Learned estimates of DFT results for real and hypothetical materials:

Calculations on rhombohedral NaIn7Ir8F48 (space group R-3) with ML-HSE06 yield a predicted electronic band gap of 1.9 eV.